Approximate values from a learned model:

[ML-r2SCAN+rVV10] (102) tetragonal Zr3Be3Co6Ge3WN18 surface in I-42m: valence band maximum below the vacuum level = 4.69 eV
[ML-r2SCAN meta-GGA] (001) triclinic AgZn2GaSBr3 surface in P-1: valence band maximum below the vacuum level = 5.80 eV